## crystalline MoAlC$_2$/a-ZrO$_2$ interface
ML-r2SCAN results
remark: a learned potential made the glass
unrelaxed work of adhesion: 2.75 J/m2